CuFeCr4Te4S4 (F-43m) by ML-r2SCAN => vibrational free energy (50 K) 35 meV/atom
LiInSiO4 (P-1) by ML-r2SCAN => vibrational free energy (50 K) 82 meV/atom
Nb3CrPd12 (P63/mmc) by ML-r2SCAN => log moment slope with log volume 0.5
Li6Nb16Tl3Hg3 (R3) by ML-r2SCAN => absorption of a small sphere in water (400 to 700 nm) 13 μm²/μm³
C10SBrO5F8 (P-1) by ML-r2SCAN + spin-orbit coupling => r2SCAN gap with the coupling 2.1 eV
Ra2GaYS6 (Fm-3m) by ML-r2SCAN + spin-orbit coupling => valence spin splitting 0.0 meV
BaNd2O4 (Pnma), 300 K by ML-r2SCAN => isochoric heat capacity 2.1 MJ/(m³ K)
ErPt2 on ZnO(0001) by ML-r2SCAN with HSE06 band edges (remark: this method failed a lab check; 4f levels left out) => hole barrier 3.0 eV
Fe9Ag (Cmmm) by ML-r2SCAN => interband ε2 (0.75 eV) 32
La2SbNiO6 (C2/m) by ML-r2SCAN => magnetic moment 0.00 μB/atom
La2NiCO6 (P21/c) by ML-r2SCAN+U and HSE06 => birefringence 0.05
R-3m SrZrN2(10-14) on F-43m AlSb(111)B, fit 2 by ML-r2SCAN+rVV10 with HSE06 band edges => conduction offset (film less substrate) -1.3 eV
Ca16NiSi7O32 (Cm), 300 K by ML-r2SCAN => four phonon percent of heat carrying phonons scattering 19
Sr2TiSnO6 (Fm-3m) by ML-r2SCAN => electron polaron mass 5 m_e
HfP2O7 (Pa-3) by ML-r2SCAN => strongest infrared line 1087 cm-1
C12H14Cl2Fe2 (P21/c) by ML-r2SCAN+rVV10 => formation energy with spin-orbit coupling -0.1 eV/atom